Surrogate-model predictions

## Pm-3m MgPd(100) on Fm-3m Co(111)
surrogate r2SCAN+rVV10 results
ideal work of separation (W_sep): 2.94 J/m^2